Machine-learning estimates, not calculations

crystal & functional & ideal work of separation [J/m^2] \\
\hline
Ni$_3$C(11-23) (R-3c) on top of Ti$_5$Si$_3$(10-10) (P6$_3$/mcm) & estimated r2SCAN+rVV10 & 5.13 \\